Estimates for ideal, clean interfaces

crystal	theory	remark	result
bct indium (001) on an orthorhombic Pd7Se4 (110) substrate	ML-estimated r2SCAN+rVV10	-	work of separation (WoS) 2.1 J m-2
cubic LiZn (100) on a face-centered cubic gold (111) substrate	ML-estimated r2SCAN+rVV10	-	work of separation (WoS) 2.4 J m-2
orthorhombic ZrPtGe (100) on a tetragonal barium molybdate (101) substrate	ML-estimated r2SCAN+rVV10	this method failed a lab check: work of separation	work of separation (WoS) 1.8 J m-2
tetragonal calcium molybdate (001) on an orthorhombic AlGaN2 (100) [wurtzite (11-20)] substrate	ML-estimated r2SCAN+rVV10	-	work of separation (WoS) 2.2 J m-2
A15 Nb3Te (110) on a tetragonal Nb3Si (110) substrate	ML-estimated r2SCAN+rVV10	-	work of separation (WoS) 4.8 J m-2
P63/mcm Hf5Si3(10-10) on Im-3m W(110)	ML-estimated r2SCAN+rVV10	-	work of separation (WoS) 5.5 J m-2
oP10-CrB4 (001) on an orthorhombic copper germanide (100) substrate	ML-estimated r2SCAN+rVV10	-	work of separation (WoS) 3.5 J m-2
tetragonal BaNb4O6 (001) on a β-Li3Sb (100) substrate	ML-estimated r2SCAN+rVV10	this method failed a lab check: work of separation	work of separation (WoS) 1.4 J m-2
titanium dioxide (001) (brookite type)–tantalum (110) interface	ML-estimated r2SCAN+rVV10	this method failed a lab check: a work of adhesion's change between two substrates	interfacial cleavage energy 2.6 J m-2
Pnma SrHfO3(001) on Pnma LaScO3(001)	ML-estimated r2SCAN+rVV10	-	work of separation (WoS) 3.2 J m-2
tetragonal pentatantalum trisilicide (110) on a cubic Ca3BiN (110) substrate	ML-estimated r2SCAN+rVV10	this method failed a lab check: work of separation	work of separation (WoS) 2.1 J m-2
Fm-3m Ni(111) on P63/mmc Os(10-11)	ML-estimated r2SCAN+rVV10	-	work of separation (WoS) 5.4 J m-2
hexagonal Hf5Si3 (10-10) on an orthorhombic lanthanum ferrite (100) substrate	ML-estimated r2SCAN+rVV10	this method failed a lab check: work of separation	work of separation (WoS) 3.1 J m-2
cubic calcium telluride (100) on a trigonal germanium dioxide (01-11) substrate	ML-estimated r2SCAN+rVV10	-	work of separation (WoS) 1.4 J m-2
cubic yttrium dihydride (111) on a tetragonal Ba2ZrO4 (110) substrate	ML-estimated r2SCAN+rVV10	this method failed a lab check: work of separation	work of separation (WoS) 0.9 J m-2
tetragonal yttrium disilicide (101) on a hexagonal rhenium (0001) substrate	ML-estimated r2SCAN+rVV10	-	work of separation (WoS) 3.8 J m-2
cubic Laves phase YNi2 (111) on an α-GaF3 (0001) substrate	ML-estimated r2SCAN+rVV10	this method failed a lab check: work of separation	work of separation (WoS) 4.1 J m-2
α-Tl (10-10) on a hexagonal LaGa2 (0001) substrate	ML-estimated r2SCAN+rVV10	-	work of separation (WoS) 1.6 J m-2
rhombohedral nickel(II) sulfide (10-11) on a hexagonal niobium nitride (10-10) substrate	ML-estimated r2SCAN+rVV10	-	work of separation (WoS) 1 J m-2
hexagonal lithium phosphide (0001) on a hexagonal tungsten disulfide (0001) substrate	ML-estimated r2SCAN+rVV10	-	work of separation (WoS) 0.4 J m-2
cubic iron (100) on a cubic aluminum arsenide (100) substrate	ML-estimated r2SCAN+rVV10	this method failed a lab check: work of separation	work of separation (WoS) 3 J m-2
cubic Nb3Al2C (100) on a monoclinic niobium ditelluride (10-1) substrate	ML-estimated r2SCAN+rVV10	-	work of separation (WoS) 1.9 J m-2
hexagonal lithium peroxide (11-20) on a cubic K2Pt (110) substrate	ML-estimated r2SCAN+rVV10	-	work of separation (WoS) 1.1 J m-2
orthorhombic Fe3Al2Si4 (010) on an orthorhombic potassium trisulfide (100) substrate	ML-estimated r2SCAN+rVV10	this method failed a lab check: work of separation	work of separation (WoS) 1.9 J m-2
tetragonal tungsten disilicide (101) on an α-Th (111) substrate	ML-estimated r2SCAN+rVV10	-	work of separation (WoS) 3.4 J m-2
Pnma Cr3C2(001) on Fm-3m Rh2P(100)	ML-estimated r2SCAN+rVV10	-	work of separation (WoS) 5.5 J m-2
cubic calcium fluoride (111) on a monoclinic gadolinium niobate (110) substrate	ML-estimated r2SCAN+rVV10	-	work of separation (WoS) 0.9 J m-2
P-31m CdAs2O6(10-11) on F-43m InSb(110)	ML-estimated r2SCAN+rVV10	-	work of separation (WoS) 0.7 J m-2
Fm-3m Co2FeAl(111) on F-43m BeTe(110)	ML-estimated r2SCAN+rVV10	this method failed a lab check: work of separation	work of separation (WoS) 1.8 J m-2
orthorhombic Ru4Si3 (001) on a tetragonal titanium aluminide (110) substrate	ML-estimated r2SCAN+rVV10	-	work of separation (WoS) 4 J m-2
rhombohedral RbSmS2 (0001) on a hexagonal tungsten disulfide (0001) substrate	ML-estimated r2SCAN+rVV10	-	work of separation (WoS) 0.2 J m-2
face-centered cubic actinium (100) on a hexagonal scandium diboride (0001) substrate	ML-estimated r2SCAN+rVV10	-	work of separation (WoS) 3.8 J m-2